Surrogate-model predictions

Compound & Functional & Remark & Work of separation (WoS) [J/m2] \\
\hline
YAlO$_{3}$(100) deposited on CsAuCl$_{3}$(112) & ML-r²SCAN+rVV10 & - & 0.6 \\
Co$_{2}$MnGa(100) deposited on InGaN$_{2}$(100) [wurtzite (11-20)] & ML-r²SCAN+rVV10 & this method failed a lab check: work of separation & 3.1 \\